Estimated by a model fitted to DFT

Within surrogate r²SCAN+rVV10, R-3m YOF(0001) on R-3 MgPSe3(0001) is found to have an ideal work of separation of 0.35 J m⁻².
Fm-3m PtIn2(111) on Fm-3m Ir(111) was studied in surrogate r²SCAN+rVV10, where its ideal work of separation equals 3.07 J m⁻².